ML-r2SCAN+rVV10 predicts that Sc$_6$GeP$_2$Se$_3$ (C2/m) has a modulus of elasticity in shear of 63 GPa.
ML-r²SCAN gives CaCrReO$_6$ (P312) a modulus of elasticity in shear of 53 GPa.
ML-r²SCAN predicts that BiZnO$_2$Cl (P4mm) has a modulus of elasticity in shear of 26.8 GPa.
ML-r²SCAN gives SrRhPt (Imma) a modulus of elasticity in shear of 57 GPa.
ML-r2SCAN+rVV10 predicts that RaAc$_{11}$Sb$_4$Te$_8$ (Pmmm) has a modulus of elasticity in shear of 26.6 GPa.
ML-r²SCAN gives cesium trivanadate (P2$_1$/m) a modulus of elasticity in shear of 18.2 GPa.
ML-r²SCAN predicts that CuBiZnS$_2$ (I4/m) has a modulus of elasticity in shear of 12.7 GPa.
ML-r²SCAN predicts that NdV$_2$P$_2$ (Immm) has a modulus of elasticity in shear of 68 GPa.